# Learned estimates of DFT results (not simulated directly)

ML-r2SCAN+rVV10 with HSE06 band edges gives Fm-3m Co2FeAl(110) on P63mc BeO(10-10) (remark: this method failed a lab check) a Schottky barrier to the conduction band of 5.13 eV. ML-r2SCAN+rVV10 with HSE06 band edges predicts that BiI3 (01-12) (R-3) with a TiSi (110) (Pnma) overlayer (remark: this method failed a lab check) has a Schottky barrier to the conduction band of 0.34 eV. ML-r2SCAN+rVV10 with HSE06 band edges gives CaO2 (110) (I4/mmm) with a CoSi2 (111) (Fm-3m) overlayer (remark: this method failed a lab check) a Schottky barrier to the conduction band of 2.46 eV. ML-r2SCAN+rVV10 with HSE06 band edges predicts that Pnma PdSi(011) on Fm-3m Na2Se(111) (remark: this method failed a lab check) has a Schottky barrier to the conduction band of 0.90 eV.